Approximate values from a learned model (not calculations).

Nb0.8Ta0.2O2.5/GaN by ML-r2SCAN with hybrid band edges (remark: a learned potential made the glass; this method failed a lab check) → electron barrier 0.80 eV